# A fitted model's guesses for known or invented materials (not simulated directly)

* Ag$_{2}$GeB$_{6}$Te$_{3}$Se$_{5}$ (C222$_{1}$), V$_{Ag}$ migration, ion charge: 1, path: the easiest: ML-r2SCAN on a learned potential's paths migration barrier 0.5 eV
* CaFe2O4-type SrSc$_{2}$O$_{4}$, V$_{O}$ migration, ion charge: -2, path: the easiest: ML-r2SCAN on a learned potential's paths migration barrier 0.7 eV
* Ti$_{2}$VO$_{4}$ (Pnma), v$_{Ti}$ migration, ion charge: 2, path: the easiest: ML-HSE06 on a learned potential's paths migration barrier 1.3 eV
* In$_{4}$SnSe$_{8}$ (P-4), V$_{Sn}$ migration, ion charge: 2, path: the easiest: ML-r2SCAN on a learned potential's paths migration barrier 1.4 eV
* HgP2 (C2/c), Hg migration by the vacancy mechanism, charge: 2, path: the easiest: ML-r2SCAN on a learned potential's paths migration barrier 0.8 eV
* MgO (P6$_{3}$mc), V$_{O}$ migration, ion charge: -2, path: the easiest: ML-r2SCAN on a learned potential's paths migration barrier 1.7 eV
* Co$_{4}$Pt$_{3}$Ge (Pmmm), interstitial Co diffusion, path: the easiest: ML-r2SCAN on a learned potential's paths migration barrier 0.5 eV
* LaAuZn3 (Cmcm), Au migration by the vacancy mechanism, path: the easiest: ML-r2SCAN on a learned potential's paths migration barrier 1.3 eV
* CdGaSbSe (R3m), interstitial Cd diffusion, ion charge: 2, path: the easiest: ML-HSE06 on a learned potential's paths migration barrier 0.4 eV
* CaS (Fm-3m), V$_{Ca}$ migration, ion charge: 2, path: the easiest: ML-HSE06 on a learned potential's paths migration barrier 1.9 eV
* Sn$_{3}$CeRhO$_{6}$ (R-3c), V$_{O}$ migration, ion charge: -2, path: the easiest: ML-r2SCAN on a learned potential's paths migration barrier 0.7 eV
* AcYO3 (Pnma), Ac migration by the vacancy mechanism, charge: 3, path: the easiest: ML-r2SCAN on a learned potential's paths migration barrier 3.3 eV